Surrogate-model predictions for real and hypothetical materials (not calculations).

| Crystal | Functional | Remark | Static relative permittivity |
|---|---|---|---|
| amorphous Hf67B17Zr8Ba8 oxide | ML-r²SCAN | a learned potential made the glass | 16 |
| amorphous Hf59La21Sr20 oxide | ML-r²SCAN | a learned potential made the glass | 19 |
| amorphous Ti89Co11 oxide | ML-r²SCAN | a learned potential made the glass | 31 |
| non-crystalline LaBON (41 at.% La, 7.2 at.% B, 10.9 at.% O and 40.9 at.% N) | ML-r²SCAN | a learned potential made the glass | 27 |
| non-crystalline zirconium magnesium aluminum oxide (Mg/(Zr+Mg+Al) = 0.17, Al/(Zr+Mg+Al) = 0.06) | ML-r²SCAN | a learned potential made the glass | 21 |
| non-crystalline tin bismuth tantalum oxide (Bi/(Sn+Bi+Ta) = 0.45, Ta/(Sn+Bi+Ta) = 0.08) | ML-r²SCAN | a learned potential made the glass | 21 |
| amorphous Zn80Zr20 oxide | ML-r²SCAN | a learned potential made the glass | 16 |
| amorphous Al65B15Si11La9 oxide | ML-r²SCAN | a learned potential made the glass | 9 |
| non-crystalline B$_{0.237}$C$_{0.763}$:H (7 at.% H, 2.788 g/cc) | ML-r²SCAN | a learned potential made the glass | 14 |
| amorphous Mo79Ta21 oxide | ML-r²SCAN | a learned potential made the glass | 15 |
| non-crystalline zirconium niobium silicon oxide (Nb/(Zr+Nb+Si) = 0.31, Si/(Zr+Nb+Si) = 0.08) | ML-r²SCAN | a learned potential made the glass | 21 |
| non-crystalline zirconium phosphorus tantalum oxide (P/(Zr+P+Ta) = 0.35, Ta/(Zr+P+Ta) = 0.09) | ML-r²SCAN | a learned potential made the glass | 13 |